Crystal & Symmetry & Functional & Remark & Result \\
\hline
C$_9$Ca$_4$Hf$_3$Zr$_6$ & Immm & ML-DFT (r2SCAN) & - & modulus of rigidity 71 GPa \\
hexagonal YSi$_2$(10$\bar{1}$1) on top of rhombohedral InSe(0001) & - & ML-r2SCAN+rVV10 with HSE06 band edges & this method failed a lab check & Schottky barrier Φ$_n$ -0.30 eV \\
Bi$_3$O$_7$Ta & I$\bar{4}$2m & ML-DFT (r2SCAN) & - & optical dielectric constant calculated with r2SCAN 5.82 \\
C35H30ClFN4O4 & P1 & ML-r2SCAN+rVV10 & - & average electron effective mass 11.2 m₀ \\